formula, symmetry, case, functional, remark, result
HgCdS2, Pna21, Eu on Hg's site, ML-r2SCAN+rVV10 with HSE06 band edges, further charges may be stable, (1+/0) donor level above the valence band 0.59 eV
CHfSnTi, P-6m2, (11-20) slab, ML-GGA-PBEsol, -, WF 3.57 eV
Cu5GaPd2, P4/mmm, -, ML-r²SCAN, -, rigidity modulus 55 GPa
InRuY4, F-43m, "In_Ru + Ru_In antisite pair, charge: 0", ML-r²SCAN, -, swap energy ΔE_swap for two nearby atoms 1.33 eV